Predictions of a model fitted to DFT for possibly hypothetical materials (not simulated directly):

| Formula | Space group | System | Theory | Phonon thermal diffusivity [mm²/s] |
|---|---|---|---|---|
| AlVO4 | #141 | at 300 K | ML-r²SCAN | 2.63 |
| RbAuS | #63 | at 300 K | ML-r2SCAN+rVV10 | 0.99 |
| Cs2CaBaSb2 | #115 | at 300 K | ML-r2SCAN+rVV10 | 1.05 |
| BiAu3O6 | #12 | at 300 K | ML-r²SCAN | 1.48 |
| Er3TmPbS7 | #122 | at 300 K | ML-r²SCAN | 0.60 |
| Cu7Si8HgO24 | #8 | at 300 K | ML-r2SCAN+U | 0.78 |
| Tl2Ca2O5 | #36 | at 300 K | ML-r²SCAN | 1.12 |
| MgMnZn2S4 | #115 | at 300 K | ML-r²SCAN | 9.6 |
| CdBeSe2 | #122 | at 300 K | ML-r²SCAN | 4.2 |
| CdTi2(PO4)2 | #2 | at 300 K | ML-r2SCAN+U | 0.95 |
| Sb2B3N3TeI | #155 | at 300 K | ML-r²SCAN | 6.3 |
| CaZrTeO6 | #163 | at 300 K | ML-r²SCAN | 2.54 |
| YAgSeS | #35 | at 300 K | ML-r²SCAN | 0.91 |
| Na4CdSi2Se6 | C2 | at 300 K | ML-r2SCAN+rVV10 | 0.49 |
| NaAlMo2O8 | #15 | at 300 K | ML-r²SCAN | 0.70 |
| Be2Cu4SnTeS8 | #55 | at 300 K | ML-r2SCAN+rVV10 | 2.11 |
| KAsO3 | Pbcn | at 300 K | ML-r²SCAN | 0.51 |
| MnFe4Se6S2 | P-43m | at 300 K | ML-r²SCAN | 2.32 |
| SrPd(BO3)2 | #148 | at 300 K | ML-r²SCAN | 4.3 |
| CsBeP | C2/m | at 300 K | ML-r2SCAN+rVV10 | 2.60 |
| LaHgGe2Te2Se3 | #2 | at 300 K | ML-r2SCAN+rVV10 | 0.42 |
| Mg16Se13S3 | P63/mmc | at 300 K | ML-r²SCAN | 1.40 |
| MgSc2GeO6 | R3 | at 300 K | ML-r²SCAN | 3.71 |
| HgBeTe2 | #122 | at 300 K | ML-r²SCAN | 1.21 |
| AuSI | #166 | at 300 K | ML-r2SCAN+rVV10 | 1.59 |
| KTlF4 | #88 | at 300 K | ML-r²SCAN | 0.46 |
| Sr2MgH6 | #11 | at 300 K | ML-r²SCAN | 2.74 |
| Nb2Co2AlBi | I-42d | at 300 K | ML-r²SCAN | 5.7 |
| PrBi2O4Cl | #123 | at 300 K | ML-r²SCAN | 2.74 |
| La2Sc7InGe3Se18 | C2/m | at 300 K | ML-r²SCAN | 0.66 |
| BaAgCrSe3 | P21/m | at 300 K | ML-r²SCAN | 0.71 |
| ZnCdSeS | #156 | at 300 K | ML-r2SCAN+rVV10 | 4.3 |